Estimates, from a fitted model

Columns: ML-estimated band gap [eV]; ML-estimated formation enthalpy [eV/atom]; ML-estimated thermal conductivity κ [W/(m K)]; ML-estimated shear modulus [gigapascals]
KB3P1.7As0.3S10 is 3.21 -0.59 1.7 11
In0.85Al0.15As is 0.71 -0.34 6.7 30
Li6PbS8 is 1.77 -1.0 1.2 18
Sm0.4Pr1.6O3 is 4.27 -3.7 2.0 53
Hg7.5As3.9P0.1Cl6 is 1.81 -0.47 0.54 11
K2PtSe2 is 1.56 -1.0 1.6 16
R3c Na2CaGe0.94Si0.06As4 is 1.20 -0.58 1.1 18
CsNbSeO6 is 3.55 -1.9 1.4 27
C2/c Cu2MnO2 is 2.15 -1.1 2.7 30
Pmna CuIS3 is 1.92 -0.13 1.4 11
Ag0.9Tl0.1BiSSe is 0.61 -0.29 0.35 18
Cd4CeCsIn5S14 is 2.31 -1.0 1.2 19
YFeGe0.5Si1.5O7 is 2.66 -2.9 4.4 70
S3SnTi is 0.80 -1.1 1.2 20
Lu0.98Sc0.02NbO4 is 4.86 -3.4 2.8 66
Bi2K6Ni9PbS16 is 0.66 -0.72 1.2 20
Al2ClS4Tl is 2.85 -1.1 1.0 13
NaNdS4Si is 3.45 -1.6 1.2 19
Pc Ca0.05Sr1.95LaRuO6 is 1.41 -2.7 1.8 51
NaRbSe is 2.70 -1.3 1.3 11
Li4.01Mn0.99TeO6 is 3.00 -2.0 2.5 56
As2Cs2SnTe9 is 0.73 -0.37 0.41 9
Ge0.7SePb0.3 is 0.90 -0.37 0.67 15
CuBiS2Cl is 0.94 -0.54 0.8 21